At the ML-DFT-PBEsol level, Mo3B (P42/n) shows a shear modulus of elasticity of 117 GPa.
According to ML-r²SCAN+rVV10, Zr3Cr16Fe8 (C2/m) has a shear modulus of elasticity of 83 GPa.
According to ML-DFT-r2SCAN, BaRhPdGe2 (P4/nmm) has a shear modulus of elasticity of 38.1 GPa.
At the ML-DFT-r2SCAN level, SrPbS4 (P4/nbm) shows a shear modulus of elasticity of 22.6 GPa.
At the ML-DFT-r2SCAN level, La3MnAl3Ag9Pd12 (R-3m) shows a shear modulus of elasticity of 38.0 GPa.
According to ML-DFT-r2SCAN, Ca5Pd6Si6 (Im-3m) has a shear modulus of elasticity of 53 GPa.
According to ML-DFT-r2SCAN, TlHfO(PO4) (Pna21) has a shear modulus of elasticity of 41.0 GPa.
At the ML-DFT-r2SCAN level, FeSi16H12 (P-1) shows a shear modulus of elasticity of 24.2 GPa.